# Surrogate-model predictions for real and hypothetical materials (not calculations)

At the ML-HSE06 hybrid DFT level, CuGePS [I-42d] shows an electronic permittivity of 9.9.